Estimates for ideal, clean interfaces

formula	functional	remark	work of separation W_sep [J/m2]
trigonal Te(10-10)/orthorhombic LaYO3(100) stack	surrogate r²SCAN+rVV10	-	0.67
Cmcm ZrTe5(010) on P-3m1 Pr2O2Se(0001)	surrogate r²SCAN+rVV10	this method failed a lab check: work of separation	0.43
hexagonal AlB2(0001)/orthorhombic ScAlN2(100) [wurtzite (11-20)] stack	surrogate r²SCAN+rVV10	this method failed a lab check: work of separation	1.96
tetragonal Zr2Ni(110)/cubic AuZn(110) stack	surrogate r²SCAN+rVV10	-	3.41
rhombohedral KYS2(0001)/rhombohedral KErS2(0001) stack	surrogate r²SCAN+rVV10	-	1.38
trigonal Si3N4(10-10)/cubic Co3O4(110) stack	surrogate r²SCAN+rVV10	-	3.45
Pnma ZrPtGe(101) on P63mc AlN(10-10)	surrogate r²SCAN+rVV10	this method failed a lab check: work of separation	2.32
B2 YbIn(110)/hexagonal LaZn5(0001) stack	surrogate r²SCAN+rVV10	-	2.31
P-421c Pd4Se(001) on Pnma Sr2Sn(100)	surrogate r²SCAN+rVV10	this method failed a lab check: work of separation	2.78
face-centered cubic Pd(100)/cubic RbCl(110) stack	surrogate r²SCAN+rVV10	this method failed a lab check: work of separation	0.61
hexagonal Mg(0001)/orthorhombic Cs2Se3(110) stack	surrogate r²SCAN+rVV10	this method failed a lab check: work of separation	0.81
P63/mmc V2GaC(10-10) on Fm-3m GdSb(100)	surrogate r²SCAN+rVV10	-	1.66